Estimates, from a fitted model

For each compound: ML-estimated thermal conductivity κ [W/(cm K)]; ML-estimated Young's modulus [gigapascals]; ML-estimated Debye temperature θ_D [kelvin]; ML-estimated bulk modulus [GPa]
La3HfAs5 | 0.065 113 263 82
InMgSe7Yb3 | 0.011 62 208 58
Si3Sb4 | 0.059 54 232 41.5
LaSbSe2S | 0.009 57 211 47.0
MnBiSBr2 | 0.0076 34.3 160 29.5
Nb3.9Ge0.1 | 0.31 93 276 179
PrTm3Te6 | 0.009 63 194 51
Rb0.4Cs0.6Br | 0.008 18.2 136 14.6